Estimates for ideal, clean interfaces

Pnnm CrB4(101) on Pnma SrNbO3(010)
functional: ML-r2SCAN+rVV10
W_sep: 2.15 J m⁻²

C54-structured TiSi2(010) covered by Ti(0001)
functional: ML-r2SCAN+rVV10
remark: this method has passed no lab check, and failed one on pairs that react
W_sep: 4.17 J m⁻²

MgAg(100)/BAs(100)
functional: ML-r2SCAN+rVV10
remark: this method failed a lab check: work of separation
W_sep: 1.97 J m⁻²

Pt2Te3(0001)/hexagonal BN(0001)
functional: ML-r2SCAN+rVV10
remark: this method failed a lab check: work of separation
W_sep: 0.28 J m⁻²

V3S(101)/Li3Sb(111)
functional: ML-r2SCAN+rVV10
remark: this method failed a lab check: work of separation
W_sep: 1.28 J m⁻²

In(110)/PtSb(10-10)
functional: ML-r2SCAN+rVV10
W_sep: 1.47 J m⁻²

P63/mmc Re(0001) on Fddd TiSi2(001)
functional: ML-r2SCAN+rVV10
W_sep: 5.38 J m⁻²

P4/mcc NbTe4(100) on Cmc21 Ag2GeS3(100)
functional: ML-r2SCAN+rVV10
remark: this method failed a lab check: work of separation
W_sep: 0.36 J m⁻²

graphite-structured C(0001) covered by Ce(001)
functional: ML-r2SCAN+rVV10
remark: this method failed its lab check
W_sep: 0.84 J m⁻²

Fe(110) on LiTaO3(11−20) (lithium niobate structure)
functional: ML-r2SCAN+rVV10
remark: this method failed a lab check: a work of adhesion's change between two substrates
W_sep: 1.76 J m⁻²

P41212 SiO2(100) on R-3 BaSnF6(01-12)
functional: ML-r2SCAN+rVV10
W_sep: 1.83 J m⁻²

P-3m1 Co2AlSi2(11-20) on Fm-3m Ni(111)
functional: ML-r2SCAN+rVV10
W_sep: 4.31 J m⁻²

Mo5Ge3(110)/Nb3Si(110)
functional: ML-r2SCAN+rVV10
W_sep: 4.85 J m⁻²

RuAl(111)/ScB2(0001)
functional: ML-r2SCAN+rVV10
W_sep: 5.43 J m⁻²

NbGe2(0001)/In(110)
functional: ML-r2SCAN+rVV10
W_sep: 1.68 J m⁻²

PdCoO2(01-15)/TiC(100)
functional: ML-r2SCAN+rVV10
W_sep: 1.94 J m⁻²

KBr(100)/NdPdBi(110)
functional: ML-r2SCAN+rVV10
W_sep: 0.47 J m⁻²

YIr2(110)/CoPt(101)
functional: ML-r2SCAN+rVV10
W_sep: 3.58 J m⁻²

Cu2O(111)/ScAlN2(100) [wurtzite (11-20)]
functional: ML-r2SCAN+rVV10
W_sep: 1.83 J m⁻²

Ti3AlC2(0001)/Sn(100)
functional: ML-r2SCAN+rVV10
W_sep: 3.24 J m⁻²

VTc(110)/ZrGe2(021)
functional: ML-r2SCAN+rVV10
W_sep: 3.47 J m⁻²

Si-ended V3Si(111) covered by Au(001)
functional: ML-r2SCAN+rVV10
remark: this method has passed no lab check, and failed one on pairs that react
W_sep: 3.25 J m⁻²

P4/mmm MnPt(101) on R-3 CaSnO3(01-12)
functional: ML-r2SCAN+rVV10
remark: this method failed a lab check: work of separation
W_sep: 1.53 J m⁻²

N-ended tungsten carbide-structured TaN(0001) covered by Ni(001)
functional: ML-r2SCAN+rVV10
remark: this method has passed no lab check, and failed one on pairs that react
W_sep: 4.1 J m⁻²